Machine-learning estimates, not calculations

{"formula": "monoclinic hafnium oxide", "sg": "No. 14", "case": "pair made of a Fe atom occupying a Hf lattice site and a Lu atom occupying a Hf lattice site", "xc": "ML-estimated HSE", "association energy for Fe_Hf^1+ + Lu_Hf^0 ⇌ (Fe_Hf–Lu_Hf)^1+ (energy cost of separating the pair) [eV]": 0.4}
{"formula": "SiC", "sg": "P63mc", "case": "Cu migration by the interstitial mechanism, 4H, charge +2", "xc": "ML-HSE", "migration barrier [eV]": 1.73}
{"formula": "α-Al2O3", "sg": "R-3c", "case": "Ba on Al's site next to C on O's site", "xc": "estimated HSE", "remark": "shallow levels aren't counted", "ε(2−/3−) − E_v [eV]": 5.53}
{"formula": "2H-aluminum nitride", "case": "pair made of a B atom occupying an Al lattice site and a K interstitial defect", "xc": "ML-HSE", "remark": "shallow levels aren't counted", "ε(2+/1+) − E_v [eV]": 0.23}